Estimated by a model fitted to DFT

Al-ended Ti<sub>2</sub>AlC(0001) (211 MAX type) covered by Mo(110) was studied in ML-predicted r2SCAN+rVV10 (remark: this method has passed no lab check, and failed one on pairs that react), where its interface separation energy equals 4.54 J/m2.
Cu(100) [Fm-3m]/CsAgO(101) [I4/m] was studied in ML-predicted r2SCAN+rVV10 (remark: this method failed a lab check: work of separation), where its work of separation per unit area equals 0.49 J/m2.
Within ML-predicted r2SCAN+rVV10, Mo<sub>2</sub>N(100) [I4<sub>1</sub>/amd]/ZrTe<sub>3</sub>(001) [P2<sub>1</sub>/m] is found to have a work of separation per unit area of 1.41 J/m2.
Er(0001) [P6<sub>3</sub>/mmc]/HoRh(111) [Pm-3m] was studied in ML-predicted r2SCAN+rVV10, where its work of separation per unit area equals 3.2 J/m2.
Within ML-predicted r2SCAN+rVV10, Nd<sub>2</sub>S<sub>3</sub>(101) [Pnma]/SnSe(010) [Cmcm] is found to have a work of separation per unit area of 0.44 J/m2.
Within ML-predicted r2SCAN+rVV10, Nb(110) [Im-3m]/TiIr<sub>3</sub>(110) [Pm-3m] is found to have a work of separation per unit area of 6.09 J/m2.
Within ML-predicted r2SCAN+rVV10, Fd-3m LuRh2(110) on Fm-3m La(110) is found to have a work of separation per unit area of 3.5 J/m2.
Within ML-predicted r2SCAN+rVV10, P6/mmm AlB2(0001) on P63/m Si3N4(0001) (remark: this method failed a lab check: work of separation) is found to have a work of separation per unit area of 2.23 J/m2.